Estimated by a model fitted to DFT

InP, W in interstitial configuration [+1], zinc-blende / estimated HSE06 / migration enthalpy: 1.18 eV
polar orthorhombic HfO2, B_Hf bound to a nearest-neighbour Hf vacancy in charge state -5 / ML-r2SCAN / activation energy for migration: 2.19 eV
ZrO2 in P21/c, Al hopping via vacancies, monoclinic, on Zr's site, paired with a vacancy of Zr, charge -5 / ML-r2SCAN / migration barrier: 2.2 eV
GeO2 in P42/mnm, diffusing Br interstitials in the -1 charge state, rutile / estimated r2SCAN / energy barrier for diffusion (excluding formation): 0.37 eV